an ML model of a dielectric-dependent hybrid + spin-orbit coupling predicts that the LaYO$_3$/SrHfO$_3$ interface on Ca$_{0.5}$Pb$_{0.5}$Zr$_{0.5}$Hf$_{0.5}$O$_3$(001) (remark: this method failed a lab check) has a conduction band offset of SrHfO$_3$ with respect to LaYO$_3$ of -1.06 eV.
an ML model of a dielectric-dependent hybrid + spin-orbit coupling gives the KNb$_{0.75}$Sb$_{0.25}$O$_3$/K$_{0.5}$Na$_{0.5}$SbO$_3$ interface on NaTaO$_3$(001) (remark: this method failed a lab check) a conduction band offset of K$_{0.5}$Na$_{0.5}$SbO$_3$ with respect to KNb$_{0.75}$Sb$_{0.25}$O$_3$ of -1.13 eV.
an ML model of a dielectric-dependent hybrid + spin-orbit coupling predicts that the SrSnO$_3$/K$_{0.5}$Ag$_{0.5}$Nb$_{0.75}$Sb$_{0.25}$O$_3$ interface on K$_{0.5}$Ag$_{0.5}$TaO$_3$(001) (remark: this method failed a lab check) has a conduction band offset of K$_{0.5}$Ag$_{0.5}$Nb$_{0.75}$Sb$_{0.25}$O$_3$ with respect to SrSnO$_3$ of -0.86 eV.
an ML model of a dielectric-dependent hybrid + spin-orbit coupling predicts that BaHf0.25Ti0.75O3/Ba0.5Pb0.5Zr0.75Ge0.25O3 on BaZr0.75Sn0.25O3(001) (remark: this method failed a lab check) has a conduction band offset of Ba$_{0.5}$Pb$_{0.5}$Zr$_{0.75}$Ge$_{0.25}$O$_3$ with respect to BaHf$_{0.25}$Ti$_{0.75}$O$_3$ of 1.61 eV.